Y3Mg4Sn5Au18 [P4/mmm] was studied in ML-DFT-r2SCAN, where its states at the Fermi level equals 0.35 per eV per atom.
MnMo<sub>4</sub>V<sub>5</sub> [#123] was studied in ML-DFT-r2SCAN, where its states at the Fermi level equals 0.63 per eV per atom.
Within ML-DFT-r2SCAN, Mg5Ga6Ag [Immm] is found to have a states at the Fermi level of 0.32 per eV per atom.
Au<sub>2</sub>PdSr<sub>2</sub> [#12] was studied in ML-DFT-r2SCAN, where its states at the Fermi level equals 0.36 per eV per atom.
Mo2Si [Pnma] was studied in ML-DFT-r2SCAN, where its states at the Fermi level equals 0.52 per eV per atom.
Y3Lu4Fe13SiC5 [P3m1] was studied in ML-DFT-r2SCAN, where its states at the Fermi level equals 0.45 per eV per atom.
Within ML-DFT-r2SCAN, Pd<sub>2</sub>Ni<sub>2</sub>Ca<sub>3</sub>S<sub>4</sub> [#164] is found to have a states at the Fermi level of 0.35 per eV per atom.
Mg<sub>2</sub>Ba<sub>5</sub> [#15] was studied in ML-DFT-r2SCAN, where its states at the Fermi level equals 1.0 per eV per atom.